Machine-learning estimates, not calculations

{"compound": "film of I4/mmm NbGa3 (112) on Pm-3m PrHg (110)", "method": "ML-r²SCAN+rVV10", "work of separation W_sep [J/m^2]": 2.17}
{"compound": "wurtzite-type ZnO (10−10) covered by CuAu (101)", "method": "ML-r²SCAN+rVV10", "remark": "this method failed a lab check: a work of adhesion's change between two substrates", "work of separation W_sep [J/m^2]": 1.38}
{"compound": "film of I4/mcm KN3 (112) on F-43m ZnSe (100)", "method": "ML-r²SCAN+rVV10", "work of separation W_sep [J/m^2]": 0.54}
{"compound": "film of I4/mmm KAgO (110) on P2/c GdTaO4 (001)", "method": "ML-r²SCAN+rVV10", "work of separation W_sep [J/m^2]": 0.77}